- TaIr3/AlAs(001) interface: ML-r2SCAN interface energy 1.20 J/m²
- Zr5Ge3/Cd2SeTe(110) interface: ML-r2SCAN interface energy 0.19 J/m²
- Rh on AlN(0001): ML-r2SCAN interface energy 2.32 J/m²
- Ti3Pd5 on ZnTe(001): ML-r2SCAN interface energy 0.58 J/m²
- Nb2AlC/GaAs(001) interface: ML-r2SCAN interface energy 0.47 J/m²
- NbCr2/Ga2AsSb(110) interface: ML-r2SCAN interface energy 0.72 J/m²
- ZrNi/CdSe(0001) interface: ML-r2SCAN interface energy -0.43 J/m²
- Pd3Pb/CdTe(001) interface: ML-r2SCAN interface energy 0.46 J/m²
- Mo2C/BAs(001) interface: ML-r2SCAN interface energy 1.69 J/m²
- Ti2In5/InAs(110) interface: ML-r2SCAN interface energy 0.67 J/m²
- ZrZn on β-Ga2O3(100): ML-r2SCAN interface energy -2.80 J/m²
- Ir/GaN(0001) interface: ML-r2SCAN interface energy 1.43 J/m²
- RuSb/Si(110) interface: ML-r2SCAN interface energy -0.20 J/m²
- LaRh3/Ge(110) interface: ML-r2SCAN interface energy -0.69 J/m²
- ZrNi2Ga/Cd2SeTe(001) interface: ML-r2SCAN interface energy 0.02 J/m²
- MoRh3/AlN(0001) interface: ML-r2SCAN interface energy 2.29 J/m²